Neural-network predictions

MgCdTe2 (I-42d) was studied in ML-r2SCAN+rVV10 and r2SCAN, where its electron polaron effective mass equals 0.167 m0. Zr$_{3}$NTe (Cmcm) was studied in ML-r2SCAN, where its reflectance at 650 nm equals 54.8 %. MgCd2Se3 (Cmc21) was studied in ML-r2SCAN, where its wavenumber ν̃ of the most intense IR line equals 259 cm^-1. Within ML-r2SCAN, Y8CuGe5 (I-4) is found to have an ω$_{p}$,max of 1.36 eV. Pb$_{2}$Si$_{3}$O$_{12}$Te$_{2}$ (P2$_{1}$3) was studied in ML-r2SCAN, where its estimated band gap volume deformation potential equals -0.66 eV. Ni$_{5}$V$_{3}$Cs (P6/mmm) was studied in ML-r2SCAN+rVV10, where its absorptive part of the interband relative permittivity at 2 eV equals 26.0. Within ML-r2SCAN, MnBe$_{2}$Si$_{2}$ (C2/m) is found to have a Debye temp. of 729 K. InRbSi$_{2}$P$_{4}$ (I$\bar{4}$) was studied in ML-HSE06, where its D$_{calc}$ equals 3.20 g/cc. Within ML-r2SCAN, PdSrCaGe$_{2}$ (C2/m) is found to have an absorptive part of the interband relative permittivity at 2 eV of 12.3. Ca3Sr3As4P2 (P-62m) (at 300 K) was studied in ML-r2SCAN+rVV10, where its 90% quantile of the κ$_{L}$-weighted phonon frequency distribution equals 121 cm^-1. Within ML-r2SCAN with HSE06's shift, glassy Si–Al–Zn–O (23.3 at.% Si, 10.4 at.% Al, 2.1 at.% Zn and 64.2 at.% O) (remark: a learned potential made the glass; this method failed a lab check) is found to have a refractive index at a wavelength of 633 nm of 1.523. Within ML-r2SCAN, AgAsSe$_{2}$ (R3m) (for T = 300 K) is found to have a κ$_{lat}$ of 0.64 W/mK. MnMgF$_{6}$ (R$\bar{3}$) (for T = 300 K) was studied in ML-r2SCAN+U, where its specific-heat-weighted anharmonic phonon linewidth in percent of frequency equals 1.90. Within ML-r2SCAN, Si$_{4}$Ni$_{18}$SnGe (P6$_{3}$/mmc) is found to have an absorptive part of the interband relative permittivity at 2 eV of 21.7. Within ML-r2SCAN, SnAl$_{3}$Sr$_{4}$ (Pmm2) is found to have a (ρλ)_max (worst transport axis) of 86 ×10⁻¹⁶ Ω m². Within ML-r2SCANh, of the electrons alone, at long wavelengths, Cd$_{4}$ZnMg$_{3}$S$_{8}$ (Pna2$_{1}$) is found to have a refractive index (RI) of 2.13.